Task: estimate the ML-r2SCAN result for WBaRaO5 (P-1).
Answer: predicted volume deformation potential of the minimum direct band gap 0.01 eV

Task: estimate the ML-r2SCAN result for RuSrO5 (R-3c).
Answer: predicted volume deformation potential of the minimum direct band gap 0.59 eV

Q: What does ML-r2SCAN give for AlAg3I6 (C2/m)?
A: The predicted volume deformation potential of the minimum direct band gap is 0.23 eV.

Q: What does ML-r2SCAN+U give for HgFe2F6 (C2/c)?
A: The predicted volume deformation potential of the minimum direct band gap is -0.63 eV.

Q: What does ML-r2SCAN give for PbRb2P4O12 (I-4)?
A: The predicted volume deformation potential of the minimum direct band gap is -0.87 eV.

Task: estimate the ML-r2SCAN result for Rh2O2S (C2/c).
Answer: predicted volume deformation potential of the minimum direct band gap -0.65 eV

Q: What does ML-r2SCAN give for LaBiO3 (C2/c)?
A: The predicted volume deformation potential of the minimum direct band gap is 2.27 eV.

Task: estimate the ML-r2SCAN result for NiYAs (F-43m).
Answer: predicted volume deformation potential of the minimum direct band gap -2.38 eV

Q: What does ML-r2SCAN give for V3Mg2Y2AsO12 (P-3)?
A: The predicted volume deformation potential of the minimum direct band gap is 0.08 eV.

Q: What does ML-r2SCAN give for Pb2Bi2O7 (Fd-3m)?
A: The predicted volume deformation potential of the minimum direct band gap is -1.74 eV.

Task: estimate the ML-r2SCAN result for BPH4 (Pmmn).
Answer: predicted volume deformation potential of the minimum direct band gap 1.87 eV

Task: estimate the ML-r2SCAN+rVV10 result for GaBa2GeP (P2_1/m).
Answer: predicted volume deformation potential of the minimum direct band gap 0.73 eV

Task: estimate the ML-r2SCAN+U result for NiMg2Tm3O8 (R3m) (remark: 4f levels left out).
Answer: predicted volume deformation potential of the minimum direct band gap -0.57 eV

Q: What does ML-r2SCAN+rVV10 give for Zn2MgO3 (P-1)?
A: The predicted volume deformation potential of the minimum direct band gap is -2.28 eV.

Task: estimate the ML-r2SCAN+U result for GaGdO3 (R3c).
Answer: predicted volume deformation potential of the minimum direct band gap -8.26 eV

Task: estimate the ML-r2SCAN+U result for Fe3K5O6 (I-42d).
Answer: predicted volume deformation potential of the minimum direct band gap -3.09 eV

Q: What does ML-r2SCAN give for Ga2SrO4 (Cmcm)?
A: The predicted volume deformation potential of the minimum direct band gap is -7.62 eV.

Q: What does ML-r2SCAN give for KC2CuS4 (Cmcm)?
A: The predicted volume deformation potential of the minimum direct band gap is 1.22 eV.

Task: estimate the ML-r2SCAN+U result for Ag2NiSc2O6 (C2/m).
Answer: predicted volume deformation potential of the minimum direct band gap 0.21 eV

Task: estimate the ML-r2SCAN+rVV10 result for LiGeSbSe3 (P1).
Answer: predicted volume deformation potential of the minimum direct band gap 2.57 eV

Task: estimate the ML-r2SCAN+U result for MoGaCa2O6 (P2_1/c).
Answer: predicted volume deformation potential of the minimum direct band gap 0.78 eV

Task: estimate the ML-r2SCAN+U result for MgNi3F8 (R-3m).
Answer: predicted volume deformation potential of the minimum direct band gap -0.36 eV

Task: estimate the ML-r2SCAN+U result for VNa2F6 (P4_2/mnm).
Answer: predicted volume deformation potential of the minimum direct band gap -0.04 eV

Task: estimate the ML-r2SCAN+rVV10 result for HgAl2S4 (P-42m).
Answer: predicted volume deformation potential of the minimum direct band gap -2.74 eV